Machine-learning estimates, not calculations

Task: estimate the ML-estimated hybrid DFT (HSE06) result for a complex of substitutional Pd and substitutional S in cubic diamond (C).
Answer: binding energy (positive if they attract) (between neutral defects) 5.07 eV

Q: What does ML-predicted hybrid DFT (HSE06) give for a complex of S at the N position and Te at the N position in wurtzite GaN [P6_3mc]?
A: The binding energy (positive if they attract) (S_N(+1) + Te_N(+1) → S_N–Te_N(+2)) is -0.39 eV.

Q: What does ML-predicted DFT (r2SCAN) give for F migration by the interstitial mechanism in TiO2 [P42/mnm] (rutile, charge +1)?
A: The migration barrier is 1.54 eV.

Task: estimate the ML-estimated hybrid DFT (HSE06) result for a complex of Al at the Hf position and Zn at the Hf position in monoclinic HfZrO4 [Pc] (ordered arrangement of the alloy atoms) (remark: shallow levels aren't counted).
Answer: transition level above valence band (0/-1) 0.96 eV

Task: estimate the ML-predicted hybrid DFT (HSE06) result for a complex of K at the Al position and Re at the Al position in theta-Al2O3 (remark: shallow levels aren't counted).
Answer: transition level above valence band (-1/-2) 4.98 eV

Q: What does surrogate hybrid DFT (HSE06) give for a complex of interstitial Mn and interstitial N in 4H-SiC (remark: shallow levels aren't counted)?
A: The transition level above valence band (+2/+1) is 1.05 eV.

Q: What does estimated hybrid DFT (HSE06) give for P hopping between interstitial positions in α-quartz SiO2 (triply positive)?
A: The migration barrier is 0.99 eV.

Task: estimate the ML-hybrid DFT (HSE06) result for Sr on Hf's site next to interstitial vanadium (V, which isn't a vacancy) in monoclinic HfO2 [P21/c] (remark: shallow levels aren't counted).
Answer: transition level above valence band (+1/0) 2.98 eV

Q: What does ML-predicted hybrid DFT (HSE06) give for Sn hopping between interstitial positions in zinc-blende ZnS (doubly positive)?
A: The migration barrier is 1.05 eV.

Q: What does ML-hybrid DFT (HSE06) give for a complex of Al at the La position and Ga at the La position in A-type La2O3?
A: The binding energy (positive if they attract) (Al_La(0) + Ga_La(-2) → Al_La–Ga_La(-2)) is 0.27 eV.

Task: estimate the surrogate hybrid DFT (HSE06) result for Ca on Ga's site next to Li on Ga's site in InGaZnO4 [P2/m] (an ordered alloy).
Answer: binding energy (positive if they attract) (Ca_Ga(0) + Li_Ga(0) → Ca_Ga–Li_Ga(0)) 1.15 eV

Q: What does ML-predicted DFT (r2SCAN) give for Au hopping between interstitial positions in tetragonal ZrO2 (doubly positive)?
A: The migration barrier is 1.91 eV.

Q: What does surrogate hybrid DFT (HSE06) give for a complex of La at the B position and Se at the N position in cubic BN?
A: The binding energy (positive if they attract) (between neutral defects) is 0.4 eV.

Q: What does ML-estimated hybrid DFT (HSE06) give for Sr on Zn's site next to a vacancy of O in wurtzite ZnO [P63mc]?
A: The binding energy (positive if they attract) (Fermi level at the conduction band's bottom) is 0.25 eV.

Task: estimate the ML-estimated hybrid DFT (HSE06) result for a complex of Mo at the Al position and interstitial H in zinc-blende AlAs.
Answer: binding energy (positive if they attract) (Mo_Al(+1) + H_i(+1) → Mo_Al–H_i(+2)) -0.04 eV

Task: estimate the ML-DFT (r2SCAN) result for Re hopping between interstitial positions in cuprite Cu2O (triply positive).
Answer: migration barrier 1.19 eV